# A fitted model's guesses for possibly hypothetical materials

rhombohedral Ca4RhAg3(10-14) surface [R-3m, no. 166] by ML-r2SCAN meta-GGA => vacuum work function 2.80 eV
tetragonal KTlI4 [I4mm, no. 107] by ML-r2SCAN+rVV10 => effective mass of electrons 0.50 m0
GaP0.1875As0.8125/Ga0.6875In0.3125P heterojunction grown on Al0.375Ga0.625P(110) by ML-HSE06 + SOC (remark: this method failed a lab check) => CBO (In0.3125Ga0.6875P relative to GaAs0.8125P0.1875) -0.05 eV
triclinic C18H12Br2Cl4N2 [P-1, no. 2] by ML-r2SCAN+rVV10 => effective mass of a hole (m*_h) 6.1 m0